Estimates, from a fitted model

# ML-estimated elastic constant C12 [GPa]; ML-estimated Debye temperature [K]; ML-estimated thermal conductivity λ [W/(m K)]; ML-estimated Young's modulus [GPa]
Fe₀.₂Mn₀.₈: 83 423 9.7 190
Cs2FeAgCl6: 20.0 176 0.66 28
SrMg: 17.3 230 31.9 28
Fe0.9Rh0.1: 130 409 38.7 190
Rb₂AgBiBr₆: 18.4 139 0.366 22
Cu₂Pt₃: 180 299 74 210
In₀.₇₄Pb₀.₂₆: 40.7 103 35.7 19
TeCO3: 20.1 268 2.08 45
InAsS₄: 3.72 203 2.06 29
K₂TbNb₅O₁₅: 64 414 1.43 130
FK₀.₉Na₀.₁: 15.3 334 3.28 42
Y₃Hf₄NO₁₁: 119 486 2.00 250
Y₆MnO₁₁: 114 512 3.28 200
Zn₀.₇₄Fe₀.₁₈Mg₀.₀₇₈₄Co₀.₀₀₁₆Al₁.₉₉O₄: 170 752 7.7 270
Ca2RuS4: 48.8 303 1.91 68
cubic Cr₀.₉Mo₀.₁C₀.₉₇ (#225): 142 779 15.3 410
Br₄Na₂Pd: 6.7 160 1.03 20
Cr₂Ge₃: 42.2 401 4.58 150
Mn₂.₄₃Fe₀.₄₇Ca₀.₁₂Al₁.₉₈Si₃N₀.₁O₁₁.₉: 110 723 4.06 230
Nb₀.₂₄Mo₀.₇₆: 150 426 118 290
KSm₃CdF₁₂: 53 321 1.34 80
cubic Ti₀.₄₃V₀.₅₇ (#229): 109 299 13.7 80
LaCo₂: 74 212 11.4 72
Ti₁.₃Ni₀.₇: 111 363 3.48 130
LiNi0.25Cu0.25Mn1.48Mg0.02O4: 88 539 3.37 150
Li₃CaTaO₅: 65 509 2.24 160
Fe₀.₈Mn₀.₂: 111 439 27.9 210
MnP2: 49.2 709 13.6 310
CsCaTlF₄: 20.5 210 0.81 39
Yb₁.₆₅Cu₀.₃₅: 18.0 129 3.82 30
GeTe₀.₄S₁.₆: 4.94 198 2.29 30
Rb₁.₂Li₀.₈O: 12.6 229 1.54 31